Values estimated by a neural network for real and hypothetical materials (not calculations).

compound & space group & system & method & remark & (-/0) CTL above the VBM [eV] \\
\hline
Na6CdCl8 & Fm-3m & Ge on Cl's site & ML-DFT-HSE06 & further charges may be stable & 3.46 \\
MgAlSbTe & R3m & Sb vacancy & ML-r2SCAN+rVV10 with HSE06 band edges & further charges may be stable & 1.05 \\